Predictions of a model fitted to DFT for known or invented materials (not first-principles results).

crystal & functional & remark & threshold voltage shift ΔVth [V] \\
\hline
amorphous SiO2/HfO2 with an oxide layer of 75% Lu and 25% Mg & ML-r²SCAN & a learned potential made the glass; this method failed a lab check; the HfO2 is largely crystalline & -0.26 \\
amorphous SiO2/HfO2 with an oxide layer of 50% Ge and 50% Ca & ML-r²SCAN & a learned potential made the glass; this method failed a lab check; the HfO2 is largely crystalline & -0.47 \\
amorphous SiO₂–HfO₂ dielectric stack incorporating a layer of B–Eu–O with cation fractions of 75% B and 25% Eu & ML-r²SCAN & a learned potential made the glass; this method failed a lab check; the HfO2 is largely crystalline & -0.27 \\
amorphous SiO₂–HfO₂ dielectric stack incorporating a layer of Al–In–O with cation fractions of 50% Al and 50% In & ML-r²SCAN & a learned potential made the glass; this method failed a lab check; the HfO2 is largely crystalline & -0.01 \\
amorphous SiO2/HfO2 with an oxide layer of 50% Be and 50% Ta, at 3.6×10¹⁴ cations/cm² & ML-r²SCAN & a learned potential made the glass; this method failed a lab check; the HfO2 is largely crystalline & 0.02 \\
amorphous SiO₂–HfO₂ dielectric stack incorporating a layer of Ag–Dy–O with cation fractions of 50% Ag and 50% Dy & ML-r²SCAN & a learned potential made the glass; this method failed a lab check; the HfO2 is largely crystalline & -0.83 \\
amorphous SiO₂/HfO₂ with a mixed-oxide dipole layer (50% La, 50% Ti, 3.6×10¹⁴ cations/cm²) & ML-r²SCAN & a learned potential made the glass; this method failed a lab check; the HfO2 is largely crystalline & -0.35 \\
amorphous SiO₂–HfO₂ dielectric stack incorporating a layer of Tc–La–O with cation fractions of 75% Tc and 25% La & ML-r²SCAN & a learned potential made the glass; this method failed a lab check; the HfO2 is largely crystalline & -0.36 \\
amorphous SiO₂–HfO₂ dielectric stack incorporating a layer of V–Lu–O with cation fractions of 75% V and 25% Lu & ML-r²SCAN & a learned potential made the glass; this method failed a lab check; the HfO2 is largely crystalline & -0.15 \\
amorphous SiO₂–HfO₂ dielectric stack incorporating a layer of Ra–Ta–O with cation fractions of 75% Ra and 25% Ta & ML-r²SCAN & a learned potential made the glass; this method failed a lab check; the HfO2 is largely crystalline & -0.95 \\
amorphous SiO2/HfO2 with an oxide layer of 75% Te and 25% Mo & ML-r²SCAN & a learned potential made the glass; this method failed a lab check; the HfO2 is largely crystalline & -0.79 \\
amorphous SiO₂–HfO₂ dielectric stack incorporating a layer of Rb–Dy–O with cation fractions of 75% Rb and 25% Dy & ML-r²SCAN & a learned potential made the glass; this method failed a lab check; the HfO2 is largely crystalline & -1.72 \\